RbYSnSF4 (P3); ML-r2SCAN+U and PBEsol+U; electronic polarisability 17 Å³ per formula unit
LaMgGaAg (Immm); ML-r2SCAN; wavelength (dip in reflectance) 556 nm
K2SnO3 (C2/m); ML-r2SCAN with spin–orbit coupling; r2SCAN gap with the coupling 3.2 eV
Sc3CrWO6S3 (P63/m), (10-10)-oriented surface; ML-r2SCAN; estimated gap at face 1.2 eV
YCrN3 (Cmcm); ML-r2SCAN; Debye temperature of the mean phonon frequency 799 K
ZnCu2Sn3Se6O2 (P1); ML-r2SCAN+rVV10; widest phonon gap 183 cm-1
Sc2(CN2)3 (R-3c); ML-r2SCAN shifted to the HSE06 gap; refractive index at 589 nm (across c) 1.8
PdBi (P63/mmc); ML-r2SCAN; elastic constant (C13) 79 GPa